Surrogate-model predictions

rutile GeO2, single Mn atom replacing Ge and As at a site normally held by Ge side by side
functional: surrogate HSE06
binding energy (positive if they attract) (between neutral defects): 1.96 eV

tetragonal SrTiO3 in I4/mcm, Mg_Sr substitution paired with a Zn_Ti substitution
functional: ML-estimated HSE06
neutral complex dissociation energy: 0.22 eV

InGaZnO4 in P2/m, nearest-neighbor pair of Y replacing an In atom and Ag replacing an In atom, an ordered alloy
functional: surrogate HSE06
pair binding energy for a Fermi level at the valence band's top: 0.07 eV

diamond cubic Si in Fd-3m, Sb at a site normally held by Si immediately neighbouring one Se atom in place of a host Si atom
functional: estimated HSE06
complex binding energy with E_F at mid-gap: 0.32 eV

rutile SnO2 in P42/mnm, Cu substituting for Sn next to La on the Sn site
functional: ML-HSE06
stabilization energy of the pair in Cu_Sn(-3) + La_Sn(-1) → Cu_Sn–La_Sn(-4): -0.79 eV

α-quartz SiO2, N at an O site paired with the Si vacancy
functional: ML-estimated HSE06
binding energy at E_F = the conduction band's bottom: -2.43 eV

rutile (TiO2), Na on Ti's site next to interstitial Cr
functional: ML-estimated HSE06
defect-pair binding energy for Na_Ti(-1) + Cr_i(+3) → Na_Ti–Cr_i(+2): 0.63 eV

4H-SiC in P63mc, Ag on Si's site next to interstitial O
functional: ML-HSE06
charge-conserving binding energy for Ag_Si(-1) + O_i(0) → Ag_Si–O_i(-1): 1.11 eV

monoclinic ZrO2 in P21/c, Ca_Zr-S_O pair
functional: ML-estimated HSE06
pair binding energy (Ca_Zr(-2) + S_O(+4) → Ca_Zr–S_O(+2)): 2.45 eV

hexagonal GaN, complex of Fe substituting for Ga and a Si atom occupying a N site
functional: ML-estimated HSE06
binding energy (attraction positive) for Fe_Ga(0) + Si_N(+2) → Fe_Ga–Si_N(+2): 1.49 eV

β-Ga2O3 in C2/m, first-neighbour pair formed by a single H interstitial and Mo at a site normally held by Ga
functional: ML-predicted HSE06
charge-conserving binding energy for Mo_Ga(+1) + H_i(+1) → Mo_Ga–H_i(+2): -0.32 eV

wurtzite AlN, V_Al vacancy beside P replacing a N atom
functional: ML-HSE06
fixed-charge binding energy for P_N(0) + v_Al(+1) → P_N–v_Al(+1): 4.42 eV

h-BN in P63/mmc, one Sn atom in place of a host B atom adjacent to a single Sn atom replacing B
functional: ML-estimated HSE06
defect-pair binding energy for Sn_B(-1) + Sn_B(-1) → Sn_B–Sn_B(-2): -0.22 eV

wurtzite ZnO in P63mc, nearest-neighbor pair of an extra, interstitial copper atom and sodium at a zinc site
functional: ML-predicted HSE06
neutral-state association energy: 3.4 eV

polar orthorhombic HfO2 in Pca21, substitutional W on the Hf sublattice next to interstitial H
functional: ML-predicted HSE06
charge-conserving binding energy for W_Hf(-1) + H_i(-1) → W_Hf–H_i(-2): 0.25 eV

zinc-blende InP, first-neighbour pair formed by one Zr atom in place of a host In atom and N at a site normally held by P
functional: ML-estimated HSE06
binding energy evaluated at mid-gap: 0.06 eV

cuprite Cu2O, nearest-neighbor pair of Mo replacing a Cu atom and C at an O site
functional: ML-HSE06
binding energy (Fermi level at the conduction band's bottom): 1.13 eV

HfZrO4 in Pc, Sc substituting for Hf beside Ga at a Zr site, an ordered alloy
functional: ML-predicted HSE06
binding energy (attraction positive) for Ga_Zr(-1) + Sc_Hf(-1) → Ga_Zr–Sc_Hf(-2): -0.07 eV

Si2N2O in Cmc21, Hf_Si-P_Si complex
functional: ML-estimated HSE06
neutral-state association energy: 0.82 eV

hexagonal La2O3, one Ca atom in place of a host La atom and a vacancy on the La sublattice on neighbouring sites
functional: surrogate HSE06
binding energy of the pair in charge state -4: -0.31 eV

β-Si3N4, one B atom in place of a host Si atom and Sr occupying one Si site on neighbouring sites
functional: ML-HSE06
binding energy (positive if they attract) (B_Si(-1) + Sr_Si(-1) → B_Si–Sr_Si(-2)): 0.55 eV

bixbyite In2O3, Ga on O's site next to Ti on In's site
functional: ML-predicted HSE06
complex binding energy for total charge +1: 0.69 eV

rock-salt MgO, 1NN complex of the Co_i defect with one N atom in place of a host O atom
functional: surrogate HSE06
binding energy of the complex formed via N_O(+1) + Co_i(+2) → N_O–Co_i(+3): 0.49 eV

germanium, Al_Ge-C_i pair
functional: ML-HSE06
charge-neutral pair binding energy: 1.07 eV